Approximate values from a learned model for known or invented materials (not simulated directly):

With ML-r²SCAN, we obtain for BeW6S12 in P1 an isotropic average of the lattice thermal conductivity tensor at 300 K without isotopic disorder (phonon Boltzmann equation, r2SCAN meta-GGA) of 29.0 W/m-K.
Calculations on CePd2In4 in Pnma with ML-r²SCAN yield a shear modulus of 32.8 GPa.
Calculations on Ho2O2(SO4) in C2/c with ML-r²SCAN yield a high-frequency relative permittivity of 3.52.
With ML-r2SCAN+U, we obtain for Cr(BF4)F2 in P-42m (at 300 K) a monoisotopic lattice thermal conductivity of 5.6 W/m-K.
Calculations on rhombohedral NaScO2(10-14) contacted by trigonal Ti2O(01-11) with ML-r2SCAN+rVV10 with HSE06 band edges (remark: this method failed a lab check) yield an electron barrier height of 1.20 eV.
With ML-r2SCAN+rVV10, we obtain for the N-ended ε-Fe2N-type Ta2N(0001)/Pd(111) interface (remark: this method failed a lab check) a reversible work per unit area to separate the interface into two free surfaces of 2.31 J m⁻².
With ML-r2SCAN+rVV10, we obtain for CaPb4Se5 in I4/mmm an isotropic average of the lattice thermal conductivity tensor at 300 K without isotopic disorder (phonon Boltzmann equation, r2SCAN meta-GGA) of 1.55 W/m-K.
With ML-r²SCAN, we obtain for CoCu2ScO5 in P-6m2 (remark: without LO-TO splitting) a highest phonon wavenumber at q = 0 (without LO–TO splitting) of 689 cm^-1.
With ML-r²SCAN, we obtain for the (102) surface of Ni3Rh4Si in I4/mmm a γ_surf of 2.17 J m⁻².
Calculations on the ReNi/a-Al2O3 interface with ML-r²SCAN (remark: a learned potential made the glass) yield an unrelaxed interfacial separation energy per unit area of 1.68 J m⁻².
Calculations on LaPb2O5 in Pbam with ML-r2SCAN+U (remark: without LO-TO splitting) yield a highest phonon wavenumber at q = 0 (without LO–TO splitting) of 564 cm^-1.
With ML-r2SCAN+rVV10, we obtain for the scheelite-type LiYF4(112)/Ru(0001) interface (remark: this method failed a lab check) a reversible work per unit area to separate the interface into two free surfaces of 0.62 J m⁻².
Calculations on RuFeRhS4 in P4122 with ML-r²SCAN yield a formation energy per atom of -0.59 eV atom⁻¹.
With ML-r2SCAN+rVV10, we obtain for cubic CsPbBr3(100) on a cubic ScNiSb(100) substrate (remark: this method failed a lab check) a work per unit area to separate the interface into two free surfaces of 1.14 J m⁻².
Calculations on Na2Cr(AsO4)(CO3) in P21/m with ML-r2SCAN+U yield a formation energy per atom of -1.91 eV atom⁻¹.
With ML-HSE, we obtain for AgNbPtS4 in P1 an estimated band gap of 0.95 eV.
With ML-r²SCAN, we obtain for a (110) slab of Ti5In4Al in P4/mmm a γ_surf of 1.34 J m⁻².
Calculations on a (011) slab of ZnAu2F8 in P21/c (from the bulk band edges) with ML-r²SCAN yield an ionization potential (IP) of 9.62 eV.
With ML-r2SCAN with HSE06 band edges, we obtain for La on Sr's site in SrSiO3 in C2/c (in the growth that favours it most) (remark: further charges may be stable) an E_form (EF at midgap) of -1.08 eV.
With ML-r²SCAN, we obtain for the (103) surface of Mg4ZnTe5 in I-4 a γ_surf of 0.43 J m⁻².
With ML-r²SCAN, we obtain for a (10-14) slab of Ca2O(CN2) in R-3m an ionization potential (IP) of 4.71 eV.
With ML-r2SCANh, we obtain for Na21Mo2I7O38 in Pm a static dielectric constant ε0 of 8.8.
With ML-r2SCAN+rVV10, we obtain for Ir(001) on Ta2C(01−11) (anti-CdI2 structure) (remark: this method failed a lab check) a reversible work per unit area to separate the interface into two free surfaces of 5.43 J m⁻².
With ML-r2SCAN+rVV10, we obtain for Cs2ReI5Cl in I4mm a mh* of 1.17 m_e.
Calculations on Sr migration by the interstitial mechanism in SrCO3 in Pnma (charge: 2, path: the easiest) with ML-HSE06 on a learned potential's paths yield a migration energy ΔEm of 0.61 eV.
With ML-evGW0, we obtain for ZnAlSbTe in Pca21 an estimated band gap of 2.53 eV.
Calculations on aluminum on the germanium site in orthorhombic Ca2Ge with ML-HSE (remark: further charges may be stable) yield a (+/0) thermodynamic transition level above the valence band edge of 0.01 eV.
With ML-HSE, we obtain for Mg3Sc3O8 in Amm2 an estimated band gap of 1.92 eV.
With ML-HSE06 with spin–orbit coupling, we obtain for the junction between Si0.4375Ge0.5625 and Si0.1875Ge0.8125 grown on Si0.5Ge0.5(001) (remark: this method failed a lab check) a valence band offset Ev(Si0.4375Ge0.5625) − Ev(Si0.1875Ge0.8125) of -0.27 eV.
Calculations on the (311) surface of RhIr2As6 in Amm2 with ML-r²SCAN yield an E_ads of CH3 (r2SCAN) of 0.30 eV.
With ML-r2SCAN+rVV10, we obtain for (HfO2)0.61(SiO2)0.25(MgO)0.14 glass (remark: a learned potential made the glass) a modulus of elasticity of 124 GPa.
With ML-r²SCAN, we obtain for the crystalline TaVN2/a-ZrO2 interface, with 2 interfacial O atoms per nm² (remark: a learned potential made the glass; this method failed a lab check) an effective metal work function of 4.05 eV.